Output of a DFT surrogate for possibly hypothetical materials (not first-principles results)

When Mn2Pd9As [P4/mmm] is calculated with ML-DFT-r2SCAN, the predicted band gap with spin-orbit coupling is 0.00 eV. We ran ML-DFT-r2SCAN on Ca2MnZn2 [Cmcm, orthorhombic] and found that its predicted band gap with spin-orbit coupling is 0.01 eV. We ran ML-DFT-HSE06 on Pa(SeO4)2F [P-3m1] and found that its predicted band gap with spin-orbit coupling is 4.20 eV. When La2Te3 (lanthanum sesquitelluride) [Fddd, orthorhombic] is calculated with ML-r2SCAN+rVV10, the predicted band gap with spin-orbit coupling is 1.01 eV.